Formula  Space group  Theory  ω_p [eV]
YRhAs  Pnma, #62  ML-r2SCAN meta-GGA  3.08
InSn7PPd8  Cmmm, #65  ML-r2SCAN meta-GGA  4.83